Machine-learning estimates for possibly hypothetical materials.

ML-r2SCAN+rVV10 run on Mg2BiI (I-42d) finished: conduction-band effective mass = 0.172 m_0
ML-r2SCAN+rVV10 run on monoclinic Br6NaNp (C2/m) finished: conduction-band effective mass = 5.8 m_0
ML-r2SCAN+rVV10 run on orthorhombic AgSeSrTe2Y (Cmcm) finished: conduction-band effective mass = 0.58 m_0
ML-DFT-r2SCAN run on rhombohedral BF5Ni (R32) finished: conduction-band effective mass = 33 m_0
ML-DFT-r2SCAN run on monoclinic BaCa3Er2PbS8 (Pc) finished: conduction-band effective mass = 0.67 m_0
ML-DFT-r2SCAN run on trigonal Ga3S6Sc (P-31c) finished: conduction-band effective mass = 1.23 m_0
ML-r2SCAN+rVV10 run on tetragonal Ca3Mg3Se4Te2 (P-4) finished: conduction-band effective mass = 0.42 m_0
ML-r2SCAN+U run on CoWF6 (R-3) finished: conduction-band effective mass = 18.4 m_0
ML-r2SCAN+rVV10 run on triclinic HgLu2O6Si (P-1) finished: conduction-band effective mass = 0.66 m_0
ML-DFT-r2SCAN run on La5Mo2O12 (C2/m) finished: conduction-band effective mass = 5.8 m_0
ML-DFT-r2SCAN run on trigonal NpO4Sc (P-31m) finished: conduction-band effective mass = 5.7 m_0
ML-DFT-r2SCAN run on orthorhombic As2K2PdS5 (Cmcm) finished: conduction-band effective mass = 0.89 m_0